Estimated by a model fitted to DFT

Crystal  Space group  Case  Theory  Migration barrier [eV]
zircon-type HfSiO4  -  selenium hopping between interstitial positions, net charge 0  estimated DFT (r2SCAN)  0.37
SrTiO3  I4/mcm  Te migration by the vacancy mechanism, tetragonal, on O's site, paired with a vacancy of O, charge +2  ML-estimated DFT (r2SCAN)  1.45
Cu2O  Pn-3m  La migration by the interstitial mechanism, cuprite, charge +3  ML-predicted DFT (r2SCAN)  0.96
Si  -  silicon-vacancy-assisted migration of silicon-site tin, doubly negative  ML-DFT (r2SCAN)  1.61
SnO  P4/nmm  As migration by the interstitial mechanism, tetragonal, charge +5  ML-predicted hybrid DFT (HSE06)  1.37
ZnO  -  titanium hopping between interstitial positions, net charge +4  surrogate hybrid DFT (HSE06)  1.53
Sc2O3  Ia-3  Co migration by the interstitial mechanism, bixbyite, charge +1  ML-predicted DFT (r2SCAN)  1.3
ZnTe  -  zinc-vacancy-assisted migration of zinc-site antimony, singly positive  estimated DFT (r2SCAN)  1.69
diamond-cubic C  -  vanadium hopping between interstitial positions, doubly positive  ML-estimated DFT (r2SCAN)  2.21
hexagonal BN  -  chromium hopping between interstitial positions, triply positive  surrogate hybrid DFT (HSE06)  0.88
rock-salt TaC  -  tantalum-vacancy-assisted migration of tantalum-site niobium  ML-predicted DFT (r2SCAN)  5.1
garnet Al5Y3O12  -  iron hopping between interstitial positions, doubly positive  ML-hybrid DFT (HSE06)  0.81
4H-SiC  -  silicon-vacancy-assisted migration of silicon-site magnesium, net charge 0  surrogate hybrid DFT (HSE06)  5.61
YOF  R-3m  Mn migration by the interstitial mechanism, rhombohedral, charge +1  ML-hybrid DFT (HSE06)  2.08
GaN  P63mc  S migration by the interstitial mechanism, wurtzite, charge -2  ML-hybrid DFT (HSE06)  1.34
polar orthorhombic HfO2  -  nitrogen hopping between interstitial positions, triply negative  ML-estimated DFT (r2SCAN)  1.29
AlAs  -  aluminum-vacancy-assisted migration of aluminum-site tantalum, singly negative  surrogate DFT (r2SCAN)  1.99
θ-Al2O3  -  aluminum-vacancy-assisted migration of aluminum-site tantalum, triply negative  ML-predicted hybrid DFT (HSE06)  2.89
ZnSe  -  arsenic hopping between interstitial positions, triply positive  ML-estimated hybrid DFT (HSE06)  1.02
Y2O3  Ia-3  Nb migration by the vacancy mechanism, bixbyite, on Y's site, paired with a vacancy of Y, charge -1  ML-estimated hybrid DFT (HSE06)  3.35
β-Ga2O3  -  gallium-vacancy-assisted migration of gallium-site copper, net charge -5  ML-estimated DFT (r2SCAN)  1.83
C54 TiSi2  -  silicon-vacancy-assisted migration of silicon-site zinc  ML-DFT (r2SCAN)  1.02
zinc-blende BAs  -  bromine hopping between interstitial positions, singly negative  ML-predicted hybrid DFT (HSE06)  1.6
GaP  F-43m  N migration by the vacancy mechanism, zinc-blende, on P's site, paired with a vacancy of P, charge +3  ML-DFT (r2SCAN)  2.28
BeO  P63mc  Pd migration by the interstitial mechanism, wurtzite, charge 0  ML-hybrid DFT (HSE06)  0.57
AlN  -  arsenic hopping between interstitial positions, singly positive  ML-estimated hybrid DFT (HSE06)  1.27
rutile TiO2  -  hydrogen hopping between interstitial positions, singly negative  surrogate hybrid DFT (HSE06)  0.7
ZrO2  P42/nmc  K migration by the interstitial mechanism, tetragonal, charge +1  ML-estimated DFT (r2SCAN)  1.61
β-Si3N4  -  titanium hopping between interstitial positions, net charge +4  surrogate DFT (r2SCAN)  0.62
α-quartz GeO2  -  iodine hopping between interstitial positions, singly positive  surrogate DFT (r2SCAN)  0.86
zinc-blende ZnS  -  aluminum hopping between interstitial positions, singly positive  surrogate DFT (r2SCAN)  1.08
α-quartz SiO2  -  hydrogen hopping between interstitial positions, singly positive  estimated DFT (r2SCAN)  0.51